Surrogate-model predictions

Q: What does estimated HSE06 give for interstitial O adjacent to substitutional As on the Hf site in m-HfO2?
A: The binding energy for As_Hf(+1) + O_i(0) → As_Hf–O_i(+1) is 0.26 eV.

Q: What does ML-HSE06 give for N occupying one Si site and F occupying one C site on neighbouring sites in 4H-SiC?
A: The binding energy of the pair in charge state +3 is 1.44 eV.

Task: estimate the ML-predicted HSE06 result for Ca substituting for Ga with interstitial Na as its nearest neighbour in wurtzite GaN.
Answer: pair binding energy (Ca_Ga(0) + Na_i(+1) → Ca_Ga–Na_i(+1)) 0.31 eV

Task: estimate the ML-predicted HSE06 result for a nearest-neighbor pair of tellurium in place of one oxygen atom and a magnesium atom occupying a silicon site in α-quartz SiO2 (P3221).
Answer: energy gain upon Mg_Si(0) + Te_O(+1) → Mg_Si–Te_O(+1) 5.9 eV

Q: What does ML-predicted HSE06 give for one Cu atom in an interstitial position directly beside substitutional Al on the Ga site in beta-Ga2O3 (C2/m)?
A: The pair binding energy for a Fermi level at the host's own trapped hole's level is 0.02 eV.

Task: estimate the ML-estimated HSE06 result for a complex of an extra O atom between lattice sites and a single Al atom replacing Zr at nearest-neighbour separation in monoclinic ZrO2.
Answer: binding energy at E_F = the host's own trapped hole's level 0.88 eV